Estimates, from a fitted model

For each compound: ML-estimated fundamental gap [eV]; ML-estimated elastic modulus E [gigapascals]; ML-estimated highest phonon frequency [cm^-1]; ML-estimated zero-frequency dielectric constant
Tb0.2Sm0.8PS4 2.9 49.0 578 11
scandium sulfide (ScS5) 1.9 29.6 559 9
mercury iodide (Hg0.04I0.96) 1.1 12.0 193 6.7
GdS3BiW2O15 3.4 71 1173 15
Ag3SBr0.31I0.69 1.0 30.0 288 15
Cs3Bi1.8Sb0.2Br9 2.6 17.8 198 12
cesium holmium nickel antimonide (Cs0.2Ho0.8Ni0.92Sb) 0.41 99 223 17
KO2Tl 2.5 92 437 12